Estimated by a model fitted to DFT

Crystal; Functional; Interface separation energy [J/m²]
Nb(100) (Im-3m)/YB2(10-11) (P6/mmm) junction; estimated r2SCAN+rVV10; 3.5
Na4OI2(001) (I4/mmm)/MgS(100) (Fm-3m) junction; estimated r2SCAN+rVV10; 0.2